Estimated by a model fitted to DFT

At the ML-predicted HSE06 level, a nearest-neighbor pair of zirconium replacing a zinc atom and titanium substituting for zinc in zinc-blende ZnS shows a binding energy associated with Ti_Zn(+2) + Zr_Zn(+2) → Ti_Zn–Zr_Zn(+4) of -1.56 eV. At the ML-predicted HSE06 level, the Si-on-C substitution adjacent to Mg substituting for Si in 4H-SiC shows a charge-conserving binding energy for Mg_Si(0) + Si_C(0) → Mg_Si–Si_C(0) of 1.42 eV. According to ML-predicted HSE06, B replacing a Si atom next to substitutional Br on the Si sublattice in SiGe, ordered as zinc blende (the real alloy is random) (remark: shallow levels aren't counted) has a transition level above valence band (+2/0) of 0.45 eV. At the ML-HSE06 level, a single Li atom replacing Ga directly beside one Si atom in place of a host Ga atom in zinc-blende GaSb shows a binding energy (Fermi level at mid-gap) of 0.46 eV.